## tetragonal Ca5Lu6Sc4Si10 in I4/mmm
ML-r²SCAN results
electron-phonon resistivity at 300 K: 104 uOhm cm

## Th2Co2In in Cmmm
ML-r²SCAN results
electron-phonon resistivity at 300 K: 39.6 uOhm cm